# Surrogate-model predictions

ML-DFT-r2SCAN run on O4TaY (No. 88) finished: static permittivity = 19.4
ML-DFT-r2SCAN run on NbO10V3 (No. 85) finished: electronic permittivity = 5.80
ML-r²SCAN+rVV10 with HSE06 band edges run on Ia-3 Sc2O3(100) on I-42d CdSnAs2(100) finished: valence offset (film less substrate) = -3.16 eV
ML-DFT-r2SCAN run on Ca3Pb2Po6Se2Sn2Sr (No. 69) finished: bulk modulus = 38.7 GPa
ML-DFT-r2SCAN run on H6KMg2Na (No. 155) finished: mean electron mass = 0.45 electron masses
ML-r²SCAN+rVV10 run on tetragonal V3B2(201) with a tetragonal MnIr(110) overlayer (remark: this method failed a lab check) finished: work of separation = 5.08 J/m²
ML-DFT-PBEsol run on Au2HfZn (No. 194) finished: resistivity at 300 K = 38.7 μΩ cm
ML-DFT-r2SCAN run on CuSb7Sc2Y6Zr4 (No. 123) finished: predicted band gap = 0.00 eV
ML-DFT-HSE06 run on O7Pd2Ti2 (No. 12) (remark: without LO-TO splitting) finished: top optical phonon = 877 cm⁻¹
ML-r²SCAN+rVV10 run on face-centered cubic Pb(111) with an orthorhombic In4Se3(010) overlayer, fit 2 (remark: this method failed a lab check) finished: work of separation = 0.47 J/m²
ML-DFT-r2SCAN run on Al12BaPt6 (No. 166) finished: bulk modulus = 125 GPa
ML-DFT-r2SCAN run on Ta13W6Pb (P4/mmm), neutral Pb vacancy, Pb-rich finished: defect formation energy = 2.11 eV
ML-r²SCAN+rVV10 run on orthorhombic ScAlN2(110) [wurtzite (10-10)] with a body-centered cubic Li(110) overlayer, fit 2 (remark: this method failed a lab check) finished: work of separation = 1.52 J/m²
ML-DFT-r2SCAN run on Al2(CN2)3 (R-3c) finished: mean lattice thermal conductivity with one isotope of each element at 300 K by the Boltzmann equation in r2SCAN = 13.9 W/(m K)
ML-r²SCAN+rVV10 run on Cs3Pb2RbSi2 (No. 5), temperature: 300 finished: mean lattice thermal conductivity with one isotope of each element at 300 K by the Boltzmann equation in r2SCAN = 0.240 W/(m K)
ML-r²SCAN with HSE06 band edges run on Bi6O12Te (No. 2), tellurium-site vanadium (remark: further charges may be stable) finished: transition level above valence band (0/-1) = 0.78 eV